Surrogate-model predictions

estimated r²SCAN+rVV10 predicts that R-3m LiPb(11-20) on P42/mnm RuO2(100) has a work of separation of 1.8 J m-2.

estimated r²SCAN+rVV10 gives HfRu(111) (Pm-3m) grown on magnesium diboride (10-11) (P6/mmm) a work of separation of 3.7 J m-2.